Machine-learning estimates, not calculations

When Ge on Si's site next to Ge on Si's site in 3C-SiC in F-43m is calculated with surrogate HSE, the binding energy (positive if they attract) (Fermi level at the conduction band's bottom) is -0.06 eV.